RhBr2Cl (space group P21/m) / ML-r2SCAN+rVV10 shifted to the HSE06 gap / estimated energy difference ΔE (absorption onset minus band gap) 0.181 eV
MnMoO4 (space group C2/m, no. 12) / ML-r2SCAN+U shifted to the HSE06 gap / estimated energy difference ΔE (absorption onset minus band gap) 0.108 eV
C11H11N3O2 (space group Cc, no. 9) / ML-r2SCAN+rVV10 shifted to the HSE06 gap / estimated energy difference ΔE (absorption onset minus band gap) 0.042 eV
Sr2IrO4 (space group P21/c, no. 14) / ML-r2SCAN shifted to the HSE06 gap / estimated energy difference ΔE (absorption onset minus band gap) 0.042 eV